None of the values below was calculated or measured; each is a machine-learned estimate of what the named method would yield. Some random noise has been added.

The predicted segregation energy (dopant energy at the best interface site minus that inside the semiconductor) for interstitial Nb at the interface that Si(111) forms with Er (remark: an idealized interface), using ML-r2SCAN, is about -1.0 eV.
At the ML-HSE06 level, the association energy (energy released on pairing, with all species neutral) for the first-neighbour pair formed by C occupying one As site and one Co atom in place of a host Ga atom in GaAs (F-43m) is about 0.1 eV.
Our ML-HSE06 estimate of the pair dissociation energy (energy needed to split the neutral pair into isolated neutral defects) for Te at a site normally held by Si adjacent to one Bi atom in place of a host Si atom in Si (Fd-3m) is about 0.3 eV.
Based on ML-r2SCAN, the best-site segregation energy (interface minus semiconductor interior) for interstitial N at an interface site in the Os/Si(111) stack (remark: an idealized interface) is estimated at about -2.1 eV.
The ML-HSE06 result for the pair stabilization energy (energy saved by combining two neutral defects into a neutral complex) of the nearest-neighbour configuration of Be at a site normally held by Zr and a vacancy left by a missing Hf atom in Hf0.5Zr0.5O2 in hafnia's polar orthorhombic form, with Hf and Zr in alternate (001) planes is 0.1 eV.
At the ML-HSE06 level, the binding energy (neutral pair relative to its separate neutral parts, positive if bound) for a single Hf interstitial adjacent to an interstitial Au atom in Y2O3 is 3.3 eV.
If you need the defect-pair binding energy for the 1NN complex of Se occupying one Si site with the W_i defect in SiGe (remark: all defects neutral), ML-HSE06 gives 0.7 eV.
ML-r2SCAN+rVV10 work of separation after relaxation for the La(001)-on-Hf-ended orthorhombic perovskite-type SrHfO3(101) interface carrying 1.1e15 C atoms per square centimetre (remark: this method failed a lab check: a work of adhesion's change between two substrates): 0.5 J/m².
Based on ML-r2SCAN, the interface segregation energy for a single Sn atom replacing Si at the buried interface of Y-covered Si(111) (remark: an idealized interface) is estimated at about -0.94 eV.
According to ML-r2SCAN, the segregation energy for a single Zr interstitial at the interface between Nb3Ge and Ge(110) (remark: an idealized interface) equals about -3.4 eV.
The table lists the ML-r2SCAN segregation energy (best interface site versus semiconductor bulk, negative values favour pile-up) for an extra F atom between lattice sites at the Si(110) face beneath a layer of V (remark: an idealized interface) as about -1.4 eV.
In this work, the binding energy (neutral pair relative to its separate neutral parts, positive if bound) for a single N atom replacing P directly beside an extra Ni atom between lattice sites in InP (F-43m) at the ML-HSE06 level is about 1.07 eV.
